{"formula": "SrCa5Mg6", "sg": "Cmmm", "xc": "ML-r2SCAN", "estimated band gap [eV]": 0.00}
{"formula": "triclinic Br12K2Mg3Na4", "sg": "P-1", "xc": "ML-r2SCAN+rVV10", "estimated band gap [eV]": 4.61}
{"formula": "monoclinic O5Rb2Ti2", "sg": "C2/m", "xc": "ML-r2SCAN", "estimated band gap [eV]": 3.90}
{"formula": "tetragonal Ba7Bi8O24", "sg": "P-4m2", "xc": "ML-r2SCAN", "estimated band gap [eV]": 0.00}